rhombohedral K4AlCr3O8 in R-3m was studied in ML-r²SCAN+U, where its electron effective mass along c equals 2.2 m₀.
H in an interstitial position in cubic MgSe (magnesium selenide) in Fm-3m (in the growth environment that most promotes this defect) was studied in ML-r²SCAN with HSE06 band edges (remark: further charges may be stable), where its charge-state +1 formation energy (EF at the VB maximum) equals 0.8 eV.
Within ML-r²SCAN+rVV10, monoclinic Rb2SnAs2S6 in Pm is found to have an elastic stiffness constant C33 of 32 GPa.
Within ML-DFT (r2SCAN), orthorhombic Ba2Ag5In4 in Fmmm is found to have a Poisson's ratio ν of 0.33.